Machine-learning estimates, not calculations

## 3C-SiC [F-43m], Al on C's site next to Pd on C's site
ML-HSE06 results
charge-conserving binding energy for Al_C(+1) + Pd_C(+2) → Al_C–Pd_C(+3): 0.47 eV